These calculated values have been blurred a little, so none is exact

Within approximate HSE06, P on Si's site next to S on Si's site in diamond cubic Si (Fd-3m) is found to have a stabilization energy of the pair in P_Si(+1) + S_Si(0) + e⁻ → P_Si–S_Si(0) of 1.34 eV.
The Ca_Hf-Sn_Hf complex in monoclinic HfO2 was studied in approximate HSE06 (remark: the host may rearrange around Ca_Hf–Sn_Hf(0); the host may rearrange around Ca_Hf(0)), where its energy lowering upon pairing, Ca_Hf(0) + Sn_Hf(0) → Ca_Hf–Sn_Hf(0) equals 0.05 eV.
F on N's site next to F on N's site in wurtzite GaN was studied in approximate HSE06, where its fixed-charge binding energy for F_N(0) + F_N(0) → F_N–F_N(0) equals 0.69 eV.